TiRhZn2 in F-43m, #216 was studied in ML-r2SCAN, where its formation energy per atom equals -0.5 eV atom⁻¹.
Within ML-r2SCAN, Sc5Hf3Ni8 in Pm-3m, #221 is found to have a formation energy per atom of -0.4 eV atom⁻¹.